Surrogate-model predictions

| formula | space group | case | functional | remark | result |
|---|---|---|---|---|---|
| zircon-type hafnium silicate | - | lanthanum at the hafnium position adjacent to hydrogen at an interstitial site (La_Hf–H_i) | estimated DFT-HSE06 | - | binding energy of the complex for La_Hf′ + H_i• ⇌ (La_Hf-H_i)× (positive = bound) 0.53 eV |
| m-zirconium dioxide | - | strontium at the zirconium position adjacent to chromium at an interstitial site (Sr_Zr–Cr_i) | ML-estimated DFT-HSE06 | shallow levels aren't counted | ε(2-/1-) − E_v 4.36 eV |
| 4H-silicon carbide | - | bromine at the silicon position adjacent to fluorine at an interstitial site (Br_Si–F_i) | ML-estimated DFT-HSE06 | - | binding energy of the complex for neutral defects (positive = bound) 3.6 eV |
| monoclinic hafnia | P2_1/c | fluorine at the oxygen position adjacent to iodine at the oxygen position (FO–IO) | ML-predicted DFT-HSE06 | shallow levels aren't counted | E_c − ε(2-/0) 0.24 eV |
| beta-gallium(III) oxide | - | iodine at the oxygen position adjacent to tungsten at the gallium position (IO–WGa) | surrogate DFT-HSE06 | shallow levels aren't counted | ε(1+/2+) − E_v 2.94 eV |
| diamond cubic silicon | - | substitutional sulfur adjacent to copper at an interstitial site (S_Si–Cu_i) | estimated DFT-HSE06 | - | binding energy of the complex for neutral defects (positive = bound) 1.14 eV |
| quartz (silica) | P3_221 | rhenium at the silicon position adjacent to copper at an interstitial site (Re_Si–Cu_i) | estimated DFT-HSE06 | - | binding energy of the complex for Fermi level at the valence band maximum (positive = bound) -3.09 eV |
| tetragonal tin monoxide | - | copper at the tin position adjacent to nitrogen at an interstitial site (Cu_Sn–N_i) | estimated DFT-HSE06 | shallow levels aren't counted | E_c − ε(0/1+) 0.48 eV |
| tungstenite (tungsten disulfide) | P6_3/mmc | hydrogen at an interstitial site adjacent to lithium at an interstitial site (H_i–Li_i) | ML-estimated DFT-HSE06 | - | binding energy of the complex for Fermi level in the middle of the gap (positive = bound) 0.42 eV |
| alpha-Al2O3 | R-3c | F on O's site next to S on O's site | ML-estimated DFT-HSE06 | - | binding energy of the complex for F_O• + S_O• ⇌ (F_O-S_O)•• (positive = bound) -0.09 eV |
| cubic diamond (carbon) | - | chromium at an interstitial site adjacent to fluorine at an interstitial site (Cr_i–F_i) | surrogate DFT-HSE06 | shallow levels aren't counted | ε(1-/0) − E_v 4.94 eV |
| quartz-type germania | - | iron at the germanium position adjacent to silicon at the germanium position (FeGe–SiGe) | ML-DFT-HSE06 | - | binding energy of the complex for neutral defects (positive = bound) 0.13 eV |
| wurtzite aluminum nitride | P6_3mc | oxygen at the nitrogen position adjacent to zirconium at the aluminum position (ON–ZrAl) | ML-estimated DFT-HSE06 | - | binding energy of the complex for O_N• + Zr_Al′ ⇌ (O_N-Zr_Al)× (positive = bound) 1.37 eV |
| bixbyite indium(III) oxide | - | manganese at the indium position adjacent to molybdenum at the indium position (MnIn–MoIn) | estimated DFT-HSE06 | shallow levels aren't counted | ε(3+/4+) − E_v 0.37 eV |
| rutile tin dioxide | P4_2/mnm | scandium at the tin position adjacent to cobalt at an interstitial site (Sc_Sn–Co_i) | surrogate DFT-HSE06 | shallow levels aren't counted | ε(0/1+) − E_v 2.62 eV |
| zinc-blende cadmium telluride | - | titanium hopping between interstitial positions, net charge +4 | ML-DFT-HSE06 | - | migration barrier 1.44 eV |